Estimated by a model fitted to DFT

Calculations on a Cl–P defect pair (ClC–PSi) in zinc blende carborundum with ML-predicted hybrid DFT (HSE06) yield a binding energy of the complex (positive means attraction) for (Cl(C)–P(Si))⁺¹ from Cl(C)⁺¹ + P(Si)⁺¹ + e⁻ of 0.79 eV.